Estimated by a model fitted to DFT

crystal	functional	remark	work of separation [J/m²]
hexagonal Pd₂Si(0001) on α-Li₃N(11-20)	surrogate r²SCAN+rVV10	this method failed a lab check: work of separation	2.3
tetragonal CuAu(001) on cubic LaPb₃(110)	surrogate r²SCAN+rVV10	-	2.2
hexagonal Be(10-11) on CsCl-type HoHg(111)	surrogate r²SCAN+rVV10	-	2.4
tetragonal SrNb₄O₆(001) on hexagonal LaZn₅(10-10)	surrogate r²SCAN+rVV10	-	1.8
rhombohedral Ti₈C₅(01-15) on cubic FeRh(110)	surrogate r²SCAN+rVV10	-	3.5
hexagonal Ru(10-10) on tetragonal CoSn₂(101)	surrogate r²SCAN+rVV10	-	3.3
trigonal MgI₂(01-11) on rhombohedral BiAlO₃(11-20)	surrogate r²SCAN+rVV10	-	0.8
fcc Co(100) on cubic LaMg(100)	surrogate r²SCAN+rVV10	-	3.1
fcc Cu(100) on CrB-type TaB(111)	surrogate r²SCAN+rVV10	-	3.7
tetragonal TiAlN₂(001) [rock salt (100)] on cubic antiperovskite Ca₃PN(100)	surrogate r²SCAN+rVV10	this method failed a lab check: work of separation	1.4
monoclinic Al₂O₃(100) on orthorhombic InGaN₂(100) [wurtzite (11-20)]	surrogate r²SCAN+rVV10	-	0.8
monoclinic AlGa₃N₄(010) [wurtzite (11-20)] on cubic CoAl₂O₄(111)	surrogate r²SCAN+rVV10	-	2.1